However they are worded, all statements below give machine-learned estimates of the named method's results, not calculations or measurements. Some random noise has been added.

With estimated HSE06, the total binding energy for a complex of one vacancy and one Mg and one Zn on adjoining lattice sites in Ge (germanium) (remark: all defects neutral) is 2.5 eV.
The estimated HSE06 prediction for the total binding energy (neutral cluster relative to all its separate neutral parts, positive if bound) of a complex of one vacancy and one Zn and three Bi on adjoining lattice sites in diamond cubic silicon is 7.6 eV.
Estimated HSE06 puts the association energy (positive = bound) for neutral defects for La on Ge's site next to interstitial S in zinc-blende SiGe (F-43m, an ordered alloy) at 2.1 eV.
Entry for Li at an interstitial site complexed with Li at an interstitial site in diamond-cubic Ge: estimated HSE06 pairing energy (> 0 is attractive) for neutral pair from neutral constituents = 0.40 eV.
For Ba on Ge's site next to P on Ge's site in diamond-cubic Ge (Fd-3m), the E_bind (neutral defects, positive means attraction) expected from estimated HSE06 is 2.03 eV.
The estimated HSE06 number for the cumulative binding energy of a dopant-vacancy complex of composition SeAl3V in diamond cubic Si (Fd-3m) (remark: all defects neutral) is 6.1 eV.
Here the pairing energy (> 0 is attractive) for neutral pair from neutral constituents for the Pd_i–Zr_i center in diamond cubic silicon is given by estimated HSE06 as 0.82 eV.
As for the Se-Br pair (SeSi–BrSi) in diamond cubic Si, the binding energy (positive if bound) for neutral defects with estimated HSE06 comes out at 2.4 eV.
